Learned estimates of DFT results for materials that may not exist.

[ML-HSE] Zn2SnGeN4 in Pmn2_1, no. 31, zinc antisite on the tin site (remark: further charges may be stable): transition level above valence band (0/-1) = 0.35 eV
[ML-r²SCAN with HSE06 band edges] Na8N2Po in I4_1md, no. 109, nitrogen antisite on the polonium site (remark: further charges may be stable): transition level above valence band (0/-1) = 1.17 eV
[ML-HSE] Rb2Cr3PAu2O12 in I-42d, P on Rb's site (remark: further charges may be stable): transition level above valence band (0/-1) = 1.79 eV
[ML-r²SCAN with HSE06 band edges] Ca2SnSiAs4 in I-4, no. 82, titanium-on-silicon substitution (remark: further charges may be stable): transition level above valence band (0/-1) = 1.32 eV